Machine-learning estimates, not calculations

{"compound": "monoclinic hafnia", "space_group": "P21/c, No. 14", "system": "Ta on the Hf site next to W on the Hf site", "method": "ML-HSE06", "association energy (energy cost of separating the pair) for (Ta_Hf-W_Hf)[+1] formed from Ta_Hf[+1] + W_Hf[0] [eV]": 0.06}